Predictions of a model fitted to DFT for known or invented materials (not calculations):

## Pd (100) contact to single-layer MoSe2
ML-r2SCAN+rVV10 with HSE06 band edges results
remark: this method failed a lab check
Schottky barrier to the conduction band: 0.99 eV

## W (111) contact to single-layer SnS2
ML-r2SCAN+rVV10 with HSE06 band edges results
remark: this method failed a lab check
Schottky barrier to the conduction band: 0.76 eV